| Crystal | Symmetry | Method | Remark | Result |
|---|---|---|---|---|
| solid solution of palladium in gold at a temperature of 900 K | - | ML-r2SCAN | - | free energy of segregation to grain boundaries -0.1 eV |
| amorphous Ta2Zr2O9 on GaN | - | ML-r2SCAN with hybrid band edges | a learned potential made the glass; this method failed a lab check | electron barrier 1.3 eV |
| a-SiO$_{2}$/a-HfO$_{2}$ interface with V–P oxide interlayer (cation ratio 75:25) | - | ML-r2SCAN | a learned potential made the glass; this method failed a lab check; the HfO2 is largely crystalline | threshold shift -0.30 V |
| Sr$_{4}$CuHg$_{3}$ | Pmm2, no. 25 | ML-r2SCAN | - | shear modulus 13 GPa |